These notes report only estimates from a machine-learned model of what the named methods would give, not calculations or measurements. Some random noise has been added.

The value we adopt for the surrogate r²SCAN relaxed separation work of the In(101)/B-terminated aluminium diboride-type TaB₂(0001) interface with 8.1 hydrogen atoms per square nanometre (remark: not checked against measurements) is 0.5 J/m^2.
The entry for rutile-type RuO₂(110) coated with Ni(111), with 3.8 sulfur atoms per square nanometre at the boundary (remark: this method has passed no lab check, and failed one on pairs that react) records the surrogate r2SCAN+rVV10 work of adhesion (energy per area to part the interface into relaxed surfaces, leaving the impurity where the energy is lower) as 1.4 J/m^2.
If you need the complex binding energy (neutral defects, > 0 is attractive) for an Y atom occupying a Ge lattice site adjacent to Zn at an interstitial site (Y_Ge–Zn_i) in zinc-blende Si0.5Ge0.5 (ordered alloy), surrogate HSE06 gives 3.75 eV.
With the surrogate r²SCAN functional, the relaxed work of separation (cost per unit area of detaching the film, with the impurity on the more favourable face) for a film of Pt(001) on delafossite-type PtCoO₂(112̄0) with titanium at 10.4 atoms per nm² at the interface (remark: not checked against measurements) works out to about 4.0 J/m^2.
The surrogate r²SCAN number for the interface segregation energy of an interstitial tungsten atom at the HfSi₂/SiGe(001) interface (remark: an idealized interface) is -3.3 eV.
Surrogate HSE06 puts the total neutral-cluster binding energy for the BeCV cluster in α-germanium at about 0.4 eV.
Modelling an interface between amorphous Zr₀.₆Tm₀.₄O₁.₅₄N₀.₁₇ and Si(001) containing sulfur on the Si sublattice (remark: an idealized interface; a learned potential made the glass) with surrogate r²SCAN, one finds that the segregation energy per dopant atom is -2.3 eV.
The surrogate HSE06 functional places the E_bind (neutral pair from neutral constituents, energy cost of separating the pair) for the Au–Na complex (Au_i–Na_i) in sinoite (Si2N2O) at 3.4 eV.
